Q: What does ML-r²SCAN+rVV10 give for the (116) surface of Sr4P2O (space group I4/mmm)?
A: The estimated surface band gap is 0.94 eV.

Q: What does ML-r²SCAN+rVV10 give for the (110) surface of SrGeB4S9 (space group P2221)?
A: The estimated surface band gap is 1.69 eV.